Estimates, from a fitted model

Property summary for Si0.5Ge0.5C1.017B0.019: ML-estimated Poisson's ratio, 0.18.

Right, the ML-estimated Poisson ratio of O1 P2 Si2 is 0.20.